- Mg2Ge2AsP3 (C2): ML-r²SCANh static k value 10.5